Calculated results with some random noise added

approximate HSE06 gives interstitial F in 4H-SiC a transition level above valence band (+1/-1) of 0.87 eV.
approximate HSE06 predicts that a V_Al vacancy next to an extra, interstitial H atom in α-Al2O3 (remark: the host may rearrange around v_Al–H_i(-4); v_Al–H_i(-4) may not be converged; v_Al can rearrange into a lower defect) has a binding energy (positive if they attract) (v_Al(-3) + H_i(-1) → v_Al–H_i(-4)) of -0.67 eV.
approximate HSE06 predicts that an empty N lattice site immediately neighbouring Be occupying one Al site in w-AlN has a binding energy of the pair in charge state +2 of 2.47 eV.
approximate HSE06 predicts that P on Si's site next to Y on Zr's site in zircon-type ZrSiO4 has a charge-conserving binding energy for P_Si(+1) + Y_Zr(-1) → P_Si–Y_Zr(0) of 0.76 eV.
approximate HSE06 gives Ga at a site normally held by Zr with Ti at a site normally held by Zr as its nearest neighbour in baddeleyite (ZrO2) a neutral binding energy of 0.13 eV.
approximate HSE06 predicts that a vacant oxygen site beside a lithium atom occupying a beryllium site in wurtzite BeO has a binding energy (positive if they attract) (Li_Be(-1) + v_O(+1) → Li_Be–v_O(0)) of 1.48 eV.
approximate HSE06 gives Sn substituting for Si next to a single O vacancy in α-quartz SiO2 (remark: Sn_Si–v_O(+2) may not be converged) a binding energy (positive if they attract) (Sn_Si(0) + v_O(+2) → Sn_Si–v_O(+2)) of 1.15 eV.
approximate HSE06 predicts that the In_Ga substitutional defect and Be substituting for Ga on neighbouring sites in beta-Ga2O3 has a thermodynamic charge transition level (0/-1) from the valence band of 0.78 eV.
approximate HSE06 predicts that Ta on Hf's site next to interstitial N in monoclinic HfO2 [P21/c] (remark: Ta_Hf–N_i(-2) can rearrange into a lower defect; Ta_Hf–N_i can rearrange into a lower defect) has a 0/-2 charge-state transition energy above the VBM of 3.58 eV.
approximate HSE06 gives the Ga_Sn-Nb_Sn complex in rutile SnO2 [P42/mnm] a +1/0 transition level relative to the CBM (downward) of 2.71 eV.
approximate HSE06 gives La on Zr's site next to Sc on Hf's site in HfZrO4 [Pc] (an ordered alloy) (remark: the host may rearrange around La_Zr–Sc_Hf(+2); the host may rearrange around La_Zr–Sc_Hf(+1)) a transition level for +2/+1 relative to the VBM of 0.03 eV.
approximate HSE06 predicts that the V_Ga defect and a single Si atom replacing Sb on neighbouring sites in zinc-blende GaSb (remark: Si_Sb–v_Ga can rearrange into a lower defect) has a binding energy (positive if they attract) (Si_Sb(-1) + v_Ga(-2) → Si_Sb–v_Ga(-3)) of -0.37 eV.
approximate HSE06 gives Mg in place of one In atom paired with Ti substituting for In in bixbyite In2O3 (remark: the host may rearrange around Mg_In–Ti_In(+2); the host may rearrange around Mg_In(+1)) a binding energy for Mg_In(+1) + Ti_In(+1) → Mg_In–Ti_In(+2) of 0.08 eV.
approximate HSE06 gives Ca migration by the interstitial mechanism in Y2O3 [Ia-3] (bixbyite, charge +2) a rate-limiting migration barrier (in all three dimensions) of 1.57 eV.
approximate HSE06 gives the first-neighbour pair formed by a single Sn atom replacing Si and an empty Si lattice site in silicon a complex binding energy, Sn_Si(0) + v_Si(-1) → Sn_Si–v_Si(-1) of 1.91 eV.
approximate HSE06 predicts that the first-neighbour pair formed by Mn substituting for Ga and one H atom in an interstitial position in alpha-GaN has a complex binding energy with E_F at mid-gap of 1 eV.
approximate HSE06 gives the Mg_Zn-F_i pair in InGaZnO4 [P2/m] (an ordered alloy) (remark: Mg_Zn–F_i can rearrange into a lower defect; F_i can rearrange into a lower defect) a pair binding energy at total charge -1 of 0.38 eV.
approximate HSE06 gives the Be_Ga-Ga_As complex in zinc-blende GaAs a 0/-1 thermodynamic level below the CBM of 0.79 eV.
approximate r2SCAN gives W substituting Ta and migrating via a Ta vacancy in WC-type TaN an activation energy for migration (along [0 0 1]) of 3.81 eV.
approximate HSE06 gives a vacancy of Ca next to a vacancy of F in fluorite CaF2 a thermodynamic charge transition level (-1/-2) from the valence band of 8.79 eV.
approximate HSE06 predicts that a Cl_Te substitution paired with a vacancy on the Te site in ZnTe [F-43m] (remark: v_Te can rearrange into a lower defect) has a pair binding energy (Cl_Te(+1) + v_Te(+2) → Cl_Te–v_Te(+3)) of -0.42 eV.
approximate HSE06 gives Si vacancy in zircon-type HfSiO4 (remark: v_Si(+2) can rearrange into a lower defect; the host may rearrange around v_Si(+2); v_Si(0) can rearrange into a lower defect; v_Si can rearrange into a lower defect) a ε(+2/0) referenced to the valence band edge of 0.39 eV.
approximate HSE06 predicts that the As_Ge-C_Ge complex in diamond-cubic Ge has a binding energy (positive if they attract) (As_Ge(+1) + C_Ge(0) + 2 e⁻ → As_Ge–C_Ge(-1)) of 0.28 eV.
approximate HSE06 predicts that the nearest-neighbour pair of substitutional K on the Sn site and substitutional N on the O site in litharge-type SnO has a binding energy for E_F pinned at the valence band's top of -0.85 eV.
approximate HSE06 gives an extra H atom between lattice sites as a nearest neighbour of a single H interstitial in h-BN [P63/mmc] a ε(0/-2) above the valence band maximum of 5.32 eV.
approximate HSE06 gives one N atom in place of a host O atom and one F atom in place of a host O atom side by side in wurtzite ZnO a binding energy of the +1 complex of 0.29 eV.
approximate HSE06 gives the Sn_In-H_i pair in zinc-blende InP a binding energy (positive if they attract) (Sn_In(+1) + H_i(+1) → Sn_In–H_i(+2)) of -0.38 eV.
approximate HSE06 predicts that the 1NN complex of Si occupying one In site with a vacancy on the In sublattice in CuAu-type InGaAs2 (an ordered alloy) (remark: v_In can rearrange into a lower defect) has an energy lowering upon pairing, Si_In(+1) + v_In(-1) → Si_In–v_In(0) of 0.38 eV.
approximate HSE06 gives a complex of Mg at a Sc site and N on the O site in cubic Sc2O3 [Ia-3] (remark: Mg_Sc–N_O(+4) can rearrange into a lower defect; the host may rearrange around Mg_Sc–N_O(+4)) a transition level above valence band (+4/+3) of 1.33 eV.
approximate HSE06 gives O on N's site next to Si on N's site in beta-Si3N4 (remark: some electrons of O_N–Si_N(-4) may be the host's own; O_N–Si_N(-4) may not be converged; the host may rearrange around O_N(-3); some electrons of O_N(-3) may be the host's own) a binding energy for O_N(-3) + Si_N(-1) → O_N–Si_N(-4) of 0.03 eV.
approximate HSE06 gives the Ca_La-Sr_La pair in rhombohedral LaAlO3 [R-3c] a binding energy, neutral complex from neutral partners of -0.18 eV.
approximate HSE06 gives a nearest-neighbor pair of a V_Mg vacancy and substitutional F on the O sublattice in rock-salt MgO an energy lowering upon pairing, F_O(+1) + v_Mg(+1) → F_O–v_Mg(+2) of 0.48 eV.